monoclinic Ca₈RuNi₂ (space group C2/m, monoclinic) | ML-r2SCAN meta-GGA | maximum Drude plasma frequency: 2.55 eV
rhombohedral Sc₂Co₃Os (space group R-3m, rhombohedral) | ML-r2SCAN meta-GGA | maximum Drude plasma frequency: 3.87 eV